{"compound": "monolayer ZrS2 on Hf(0001)", "method": "ML-r2SCAN+rVV10 with HSE06 band edges", "remark": "this method failed a lab check", "n-type Schottky barrier [eV]": 0.61}
{"compound": "1L-HfSe₂/TiN (110)", "method": "ML-r2SCAN+rVV10 with HSE06 band edges", "remark": "this method failed a lab check", "n-type Schottky barrier [eV]": 0.14}
{"compound": "1L-arsenene/Ta (110)", "method": "ML-r2SCAN+rVV10 with HSE06 band edges", "remark": "this method failed a lab check", "n-type Schottky barrier [eV]": 0.96}
{"compound": "1L-MoSe₂/Rh (110)", "method": "ML-r2SCAN+rVV10 with HSE06 band edges", "remark": "this method failed a lab check", "n-type Schottky barrier [eV]": 0.87}
{"compound": "monolayer WS2 on NbS2", "method": "ML-r2SCAN+rVV10 with HSE06 band edges", "remark": "this method failed a lab check", "n-type Schottky barrier [eV]": 1.98}
{"compound": "monolayer SnSe2 on Td-WTe2", "method": "ML-r2SCAN+rVV10 with HSE06 band edges", "remark": "this method failed a lab check", "n-type Schottky barrier [eV]": 0.21}
{"compound": "1L-PtTe₂/NiSi₂ (111)", "method": "ML-r2SCAN+rVV10 with HSE06 band edges", "remark": "this method failed a lab check", "n-type Schottky barrier [eV]": 0.81}
{"compound": "1L-MoSi₂N₄/Td-MoTe₂", "method": "ML-r2SCAN+rVV10 with HSE06 band edges", "remark": "this method failed a lab check", "n-type Schottky barrier [eV]": 1.03}
{"compound": "monolayer BiOI on NiSi2(110)", "method": "ML-r2SCAN+rVV10 with HSE06 band edges", "remark": "this method failed a lab check", "n-type Schottky barrier [eV]": -0.22}
{"compound": "1L-HfS₂/Td-WTe₂", "method": "ML-r2SCAN+rVV10 with HSE06 band edges", "remark": "this method failed a lab check", "n-type Schottky barrier [eV]": 0.24}
{"compound": "1L-PbI₂/RuO₂ (110)", "method": "ML-r2SCAN+rVV10 with HSE06 band edges", "remark": "this method failed a lab check", "n-type Schottky barrier [eV]": 1.17}
{"compound": "1L-Sb₂Te₃/WSi₂ (110)", "method": "ML-r2SCAN+rVV10 with HSE06 band edges", "remark": "this method failed a lab check", "n-type Schottky barrier [eV]": -0.22}
{"compound": "1L-h-BN/Ag (100)", "method": "ML-r2SCAN+rVV10 with HSE06 band edges", "remark": "this method failed a lab check", "n-type Schottky barrier [eV]": 2.47}
{"compound": "monolayer BiOBr on PtTe", "method": "ML-r2SCAN+rVV10 with HSE06 band edges", "remark": "this method failed a lab check", "n-type Schottky barrier [eV]": -0.04}
{"compound": "monolayer Bi2Te3 on Ru(10-11)", "method": "ML-r2SCAN+rVV10 with HSE06 band edges", "remark": "this method failed a lab check", "n-type Schottky barrier [eV]": -0.60}
{"compound": "1L-BiOI/Tl (101̄0)", "method": "ML-r2SCAN+rVV10 with HSE06 band edges", "remark": "this method failed a lab check", "n-type Schottky barrier [eV]": -0.54}